Estimates, from a fitted model

For each compound: ML-estimated heat of formation [eV/atom]; ML-estimated Debye temperature Θ_D [kelvin]; ML-estimated volume per atom [Å³]
Rb4Yb3Zn2Cl17: -2.24 170 28.9
FeRhO3: -1.34 498 10.18
Li9O3N: -1.52 794 8.83
ordered CuZn3As1.5P3.5: -0.28 341 18.22
RuO4 (ruthenium tetraoxide): -0.64 199 15.60
TeSe4 (C2/c, monoclinic): -0.01 156 27.9
Nb3O (Pm-3n): -1.08 408 14.80
Pr3ZnO: -1.36 245 23.9
Sb0.99InN0.01: -0.14 203 33.9
CuSe3: -0.08 217 22.4
Cs3I4Cl7: -1.21 110 36.0
Pr6In4Cu4O19: -2.47 396 12.87
Li3InN2: -0.49 580 10.13
GaH12Br3O6: -1.09 257 12.12
WGeO4: -1.97 507 10.74
H6SiN2S2: -0.51 324 12.46
BiIS0.19Se0.81: -0.36 129 31.6
Mn3Co5: -0.13 430 11.97
SrRb2Cr2O8: -2.26 284 16.25
Li3Dy3Mn2Se6S4: -1.53 238 21.8
Tl3AlCl3Br3: -1.26 114 32.2
Zr2.86N3.7O0.3: -1.90 572 11.27
RbBrF2: -1.82 168 21.8
CaH4S2O2: -1.22 316 13.23